Surrogate-model predictions

Fm-3m ZrC(100) on R-3m PtCoO2(01-12)
functional: ML-r²SCAN+rVV10
W_sep: 1.9 J/m2

Pm-3n V3Sb(110) on Pm-3m YB6(110)
functional: ML-r²SCAN+rVV10
W_sep: 5.5 J/m2